Neural-network predictions (not calculations).

At the ML-HSE06 + spin-orbit coupling level, the InxGa1−xAs (x = 0.25)/InxAl1−xP (x = 0.5) interface, (001) orientation, at the in-plane lattice constant of GaSb (remark: this method failed a lab check) shows a ΔEc (In0.5Al0.5P relative to In0.25Ga0.75As) of 0.65 eV. At the ML-HSE level, a vacant yttrium site in AgZn2YO4 (I-42m, tetragonal) (remark: further charges may be stable) shows a (0/1−) defect level above the top of the valence band of 0.97 eV. At the ML-r2SCAN+rVV10 with HSE06 band edges level, BiTaO4(110)/MoSe2(0001), lattice match 2 shows a ΔEv (BiTaO4 relative to MoSe2) of -2.11 eV. According to ML-r2SCAN+rVV10, Fe(110) on MgTiO3(0001) (ilmenite structure) (remark: this method failed a lab check) has a reversible work per unit area to separate the interface into two free surfaces of 1.16 J m-2.